Estimates from a network trained on simulations for known or invented materials (not calculations):

Sr2Au6GeSb (space group C2/m) by ML-r2SCAN meta-GGA → Drude plasma frequency 3.82 eV
CrGa$_{2}$Si$_{5}$RuC (space group P$\bar{3}$m1, no. 164) by ML-r2SCAN meta-GGA → Drude plasma frequency 2.77 eV
Sc$_{2}$CoCuPt$_{4}$ (space group Cmcm, no. 63) by ML-r2SCAN meta-GGA → Drude plasma frequency 3.17 eV
Y$_{3}$Sc$_{6}$Al$_{7}$In$_{14}$ (space group P$\bar{1}$, no. 2) by ML-r2SCAN meta-GGA → Drude plasma frequency 3.14 eV
CrTa$_{4}$S$_{8}$ (space group P6$_{3}$/mmc, no. 194) by ML-r2SCAN meta-GGA → Drude plasma frequency 1.42 eV
CrV$_{2}$Te$_{2}$Se$_{4}$ (space group Pc, no. 7) by ML-r2SCAN+rVV10 → Drude plasma frequency 1.58 eV
HfPd4Pt4 (space group I4/mmm) by ML-r2SCAN meta-GGA → Drude plasma frequency 5.29 eV
MnCoB$_{2}$ (space group Pmn2$_{1}$, no. 31) by ML-r2SCAN meta-GGA → Drude plasma frequency 3.11 eV
NiCoP4 (space group P2/m) by ML-r2SCAN meta-GGA → Drude plasma frequency 3.35 eV
SrZnGe (space group P-6m2) by ML-r2SCAN, from the Fermi surface → average plasma frequency 2.58 eV
GaV$_{4}$Se$_{8}$ (space group F$\bar{4}$3m, no. 216) by ML-r2SCAN meta-GGA → Drude plasma frequency 0.65 eV
Ti$_{2}$Ga$_{6}$FeNi$_{6}$Ru$_{3}$ (space group P3m1, no. 156) by ML-r2SCAN meta-GGA → Drude plasma frequency 2.14 eV